Within ML-r²SCAN+U+rVV10, Ra5Fe4PO13 (P21/c) is found to have a predicted band-gap energy of 0.94 eV.

Within ML-RPBE, the (311) facet of orthorhombic Ba2Pt3 (Cmce) is found to have a ΔE_H (RPBE) of -0.50 eV.

The (21-31) facet of trigonal GaIn5P6 (P31m) was studied in ML-r²SCAN+rVV10, where its surface energy per unit area equals 0.93 J/m^2.

Within ML-r²SCAN with HSE06 band edges, Sb on Ge's site in Ba2Ge (Pnma) (remark: further charges may be stable) is found to have a trap level Et − Ev (+1/0) of 0.31 eV.

Within ML-r2SCAN, amorphous Si80As20 oxide (remark: a learned potential made the glass) is found to have a low-frequency dielectric constant of 4.25.

Within ML-r²SCAN on a learned potential's paths, gold diffusion via vacancies in monoclinic KAu3Hf2O6 (C2/m) (ion charge: 2, path: the easiest) is found to have a diffusion barrier of 0.96 eV.

the interface between NiAl (110) and LiYF4 (101) (scheelite type) was studied in ML-r²SCAN+rVV10 (remark: this method failed a lab check), where its interface separation energy equals 0.48 J/m^2.

Within ML-r2SCAN, monoclinic GeO(SO4) (C2/c) is found to have a shear modulus of 58 GPa.

triclinic Se4H14F4N2O2V (P-1) was studied in ML-HSE06, where its predicted band-gap energy equals 3.13 eV.

Nb2CS2/1L-MoSe2 was studied in ML-r²SCAN+rVV10 with HSE06 band edges (remark: this method failed a lab check), where its electron Schottky barrier equals 1.64 eV.

a-P0.7Ga0.3O1.6N0.4 deposited on GaN was studied in ML-r²SCAN with hybrid band edges (remark: a learned potential made the glass; this method failed a lab check), where its conduction band offset (P0.7Ga0.3O1.6N0.4 relative to GaN) equals 3.42 eV.

Within ML-r²SCAN+rVV10, trigonal InGa3S4 (P3m1) is found to have a formation energy from the elements of -0.73 eV per atom.